Estimated by a model fitted to DFT

Crystal & Symmetry & System & Functional & Remark & Result \\
\hline
baddeleyite (ZrO2) & - & Ga_Zr substitutional defect directly beside a single Zr vacancy & ML-predicted HSE06 & - & charge-conserving binding energy for Ga_Zr(-1) + v_Zr(-4) → Ga_Zr–v_Zr(-5) -0.16 eV \\
monoclinic HfO2 & P21/c & interstitial Fe next to interstitial O & ML-HSE06 & shallow levels aren't counted & distance of the 0/-1 level below the conduction band 2.56 eV \\
3C-SiC & - & C substituting for Si and Nb substituting for C side by side & ML-estimated HSE06 & shallow levels aren't counted & transition level above valence band (+2/+1) 0.56 eV \\
wurtzite ZnO & P63mc & N_i interstitial beside antimony replacing a zinc atom & surrogate HSE06 & - & charge-conserving binding energy for Sb_Zn(+1) + N_i(-1) → Sb_Zn–N_i(0) 1.09 eV \\
wurtzite GaN & - & Co at an interstitial site adjacent to substitutional Ge on the Ga site & ML-estimated HSE06 & shallow levels aren't counted & ε(+3/+2) referenced to the valence band edge 0.75 eV \\
hexagonal La2O3 & - & W_La-Cr_i complex & ML-HSE06 & - & binding energy (positive if they attract) (Fermi level at the conduction band's bottom) 1.16 eV \\
α-quartz SiO2 & P3221 & nearest-neighbour configuration of the Mg_Si substitutional defect and a single Na atom replacing Si & ML-HSE06 & - & binding energy (positive if they attract) (Mg_Si(0) + Na_Si(-1) → Mg_Si–Na_Si(-1)) 3.98 eV \\
zinc-blende SiGe & - & In on Si's site next to N on Ge's site, an ordered alloy & estimated HSE06 & - & pair binding energy for a Fermi level at the conduction band's bottom 0.54 eV \\
Si & - & -1 state of the Co_Si–V_Si complex, diamond-cubic & estimated r2SCAN & - & kinetic barrier to long-range diffusion 1.42 eV \\
C & Fd-3m & vacancy-mediated Zr diffusion, diamond-cubic, on C's site, paired with a vacancy of C, charge -1 & ML-estimated r2SCAN & - & migration energy 8.69 eV \\
2H-AlN & - & 1NN complex of W occupying one Al site with a single Al vacancy & ML-HSE06 & shallow levels aren't counted & ε(-1/-2) − E_V 3.77 eV \\
CuAu-type InGaAs2 & - & K_Ga substitutional defect as a nearest neighbour of Zn substituting for Ga, an ordered alloy & ML-predicted HSE06 & - & binding energy (positive if they attract) (between neutral defects) 0.33 eV \\
Al2O3 & C2/m & migration of interstitial Ge, θ-phase, charge -2 & ML-predicted r2SCAN & - & diffusion barrier 0.7 eV \\
β-Ga2O3 & - & substitutional tantalum on the gallium sublattice paired with titanium substituting for gallium & surrogate HSE06 & - & pair binding energy at total charge +1 0.14 eV \\
β-Si3N4 & - & 1NN complex of a single Ba atom replacing Si with substitutional B on the Si site & surrogate HSE06 & shallow levels aren't counted & -2/-3 level below the conduction band minimum 2.41 eV \\
rock-salt MgO & - & complex of substitutional F on the O sublattice and a Sb_Mg substitution & ML-estimated HSE06 & - & binding energy (positive if they attract) (F_O(+1) + Sb_Mg(+3) → F_O–Sb_Mg(+4)) -1.55 eV \\